Predictions of a model fitted to DFT for possibly hypothetical materials (not first-principles results).

We ran ML-HSE06+SOC on the interface of Ge0.71875Si0.28125 with AlAs grown on Ge(110) and found that its estimated band gap of Si0.28125Ge0.71875 is 0.88 eV.